Compound & Space group & Method & Remark & Result \\
\hline
triclinic NbV$_{3}$(PO$_{4}$)$_{6}$ & P1 & ML-HSE & - & ε$_{∞}$ 3.62 \\
Ag3Sn on H-terminated diamond(111) & - & ML-r2SCAN with HSE06 band edges & this method failed a lab check & Φ$_{Bn}$ 4.85 eV \\